Estimates, from a fitted model

# ML-estimated bulk modulus [GPa]; ML-estimated formation enthalpy [eV/atom]; ML-estimated volume per atom [Å³ per atom]
Ca0.039Mg0.936Al0.102Si0.922O2.974 = 150, -3.24, 10.32
Na2Ni3S4 = 47, -0.74, 17.10
La2W2O7 = 150, -2.89, 13.11
C3H6O6RbS = 16, -0.94, 11.20
Fe3Ga2S2 = 90, -0.48, 14.66
Mn0.75Sn0.25O2 = 210, -1.87, 9.99
CsBa0.9K0.05F2.95 = 35, -3.61, 23.4
Tl2Cu3O4 = 51, -0.73, 14.63